Surrogate-model predictions

surrogate HSE06 run on hexagonal lanthana (No. 164), Cl_O–As_La pair finished: binding energy (positive if they attract) (As_La(0) + Cl_O(+1) → As_La–Cl_O(+1)) = 0.98 eV
ML-estimated HSE06 run on monoclinic HfO2 (P21/c), Re on Hf's site next to Se on O's site finished: binding energy (positive if they attract) (Re_Hf(-1) + Se_O(0) → Re_Hf–Se_O(-1)) = 1.09 eV
estimated HSE06 run on silicon, Co_i–Cl_i pair finished: binding energy (positive if they attract) (Cl_i(0) + Co_i(+1) → Cl_i–Co_i(+1)) = 0.5 eV
ML-predicted HSE06 run on zinc(II) oxide, Ti_Zn–S_O pair (remark: shallow levels aren't counted) finished: transition level above valence band (+2/+1) = 2.19 eV
ML-predicted HSE06 run on monoclinic zirconium dioxide, Cl_O–As_O pair (remark: shallow levels aren't counted) finished: transition level above valence band (+3/+2) = 2.07 eV
ML-estimated HSE06 run on monoclinic gallium(III) oxide, Cl_O–Ag_Ga pair finished: binding energy (positive if they attract) (Ag_Ga(-1) + Cl_O(+1) → Ag_Ga–Cl_O(0)) = 1.09 eV
ML-estimated r²SCAN run on silicon carbide (No. 186), V_C-mediated La_C diffusion, 4H, charge state -1 finished: migration barrier = 4.69 eV
ML-HSE06 run on α-quartz germania, P_Ge–C_O pair finished: binding energy (positive if they attract) (C_O(-2) + P_Ge(+1) → C_O–P_Ge(-1)) = 2.09 eV
ML-predicted HSE06 run on β-silicon nitride, Li_Si–Ga_Si pair (remark: shallow levels aren't counted) finished: transition level above valence band (0/-1) = 0.91 eV
surrogate r²SCAN run on TiN (Fm-3m), Si migration by the vacancy mechanism, rock-salt, on N's site, paired with a vacancy of N finished: migration barrier = 4.03 eV
ML-estimated HSE06 run on rutile SnO2 (P42/mnm), Ba on Sn's site next to Cl on O's site (remark: shallow levels aren't counted) finished: transition level below conduction band (+1/0) = 2.01 eV
ML-predicted HSE06 run on sapphire (aluminum oxide), Mo_Al–Fe_Al pair finished: binding energy (positive if they attract) (Fermi level at the valence band's top) = -1.68 eV
surrogate HSE06 run on gallium(III) nitride, Y_Ga–Ca_Ga pair finished: binding energy (positive if they attract) (Ca_Ga(-1) + Y_Ga(0) → Ca_Ga–Y_Ga(-1)) = -0.07 eV
ML-r²SCAN run on Cu2O (Pn-3m), Mo migration by the interstitial mechanism, cuprite, charge +1 finished: migration barrier = 0.59 eV
ML-predicted HSE06 run on aluminum nitride, Si_N–Hf_Al pair finished: binding energy (positive if they attract) (Hf_Al(+1) + Si_N(0) → Hf_Al–Si_N(+1)) = 0.38 eV
ML-predicted HSE06 run on bixbyite yttria, Ni_i–V_Y pair (remark: shallow levels aren't counted) finished: transition level above valence band (-2/-3) = 4.38 eV
ML-estimated HSE06 run on α-quartz silicon dioxide, H_i–Se_O pair (remark: shallow levels aren't counted) finished: transition level below conduction band (+2/+1) = 7.56 eV
estimated HSE06 run on CuAu-I ordered In0.5Ga0.5As, Te_As–Fe_In pair, ordered arrangement of the alloy atoms finished: binding energy (positive if they attract) (Fe_In(-1) + Te_As(+1) → Fe_In–Te_As(0)) = 0.54 eV
ML-predicted HSE06 run on alpha-SnO (P4/nmm), C on O's site next to Na on Sn's site finished: binding energy (positive if they attract) (C_O(0) + Na_Sn(-1) → C_O–Na_Sn(-1)) = -0.08 eV
ML-estimated HSE06 run on zinc-blende GaAs (F-43m), Ta on Ga's site next to interstitial H (remark: shallow levels aren't counted) finished: transition level above valence band (+1/0) = 0.98 eV
ML-HSE06 run on rhombohedral LaAlO3 (R-3c), Cu on Al's site next to a vacancy of Al (remark: shallow levels aren't counted) finished: transition level above valence band (-4/-5) = 3.49 eV
ML-HSE06 run on germanium, migration of the molybdenum interstitial, charge state +3 finished: migration barrier = 1.51 eV
ML-estimated HSE06 run on boron arsenide (No. 216), migration of the carbon interstitial, zinc-blende, charge state +2 finished: migration barrier = 1.29 eV
ML-estimated HSE06 run on ordered Hf0.5Zr0.5O2 (No. 7), Zn_Zr–C_Zr pair, ordered arrangement of the alloy atoms finished: binding energy (positive if they attract) (between neutral defects) = 1.26 eV
estimated HSE06 run on zinc-blende ZnS, K on Zn's site next to interstitial N finished: binding energy (positive if they attract) (K_Zn(-1) + N_i(-1) → K_Zn–N_i(-2)) = -0.32 eV
ML-predicted r²SCAN run on ZrSiO4 (I41/amd), Sc migration by the interstitial mechanism, zircon-type, charge +1 finished: migration barrier = 0.28 eV
ML-HSE06 run on C (Fd-3m), Cd on C's site next to Ge on C's site finished: binding energy (positive if they attract) (Fermi level at the conduction band's bottom) = -1.91 eV
surrogate HSE06 run on anatase (titania), H_i–Na_Ti pair (remark: shallow levels aren't counted) finished: transition level below conduction band (+2/+1) = 2.72 eV
estimated r²SCAN run on boron nitride (No. 216), V_B-mediated Lu_B diffusion, zinc-blende, charge state -3 finished: migration barrier = 3.69 eV
estimated r²SCAN run on SiGe (F-43m), I migration by the interstitial mechanism, ordered zinc-blende, charge -1 finished: migration barrier = 1.42 eV
ML-predicted HSE06 run on hafnon (hafnium orthosilicate), V_Si–Ga_Hf pair finished: binding energy (positive if they attract) (between neutral defects) = 1.19 eV
ML-HSE06 run on 2H-MoS2 (P63/mmc), Al on Mo's site next to Ca on Mo's site finished: binding energy (positive if they attract) (Fermi level at the valence band's top) = 1.12 eV